Estimates for ideal, clean interfaces

Compound & Method & Remark & Separation work [J/m^2] \\
\hline
Cmce CoGe2(111) on I4/mcm Ir3Si(110) & ML-predicted r²SCAN+rVV10 & - & 4.33 \\
Cu(100) [Fm-3m] on a PrHg(110) [Pm-3m] substrate & ML-predicted r²SCAN+rVV10 & - & 2.42 \\
I41/amd Sn(101) on I-42d AgInSe2(101) & ML-predicted r²SCAN+rVV10 & this method failed a lab check: work of separation & 0.68 \\
TaO2(100) [P4_2/mnm] on an AlF3(01-12) [R-3c] substrate & ML-predicted r²SCAN+rVV10 & this method failed a lab check: work of separation & 1.6 \\
NbN(10-11) [P-6m2] on a Fe(110) [Im-3m] substrate & ML-predicted r²SCAN+rVV10 & - & 3.95 \\
R-3 La4Ti3O12(0001) on P42/mnm ZnF2(101) & ML-predicted r²SCAN+rVV10 & - & 0.79 \\
TbHg(111) [Pm-3m] on a MgB4(001) [Pnma] substrate & ML-predicted r²SCAN+rVV10 & this method failed a lab check: work of separation & 2.61 \\
HfMo2(100) [Fd-3m] on a ZrO2(100) [P4_2/nmc] substrate & ML-predicted r²SCAN+rVV10 & this method failed a lab check: work of separation & 2.51 \\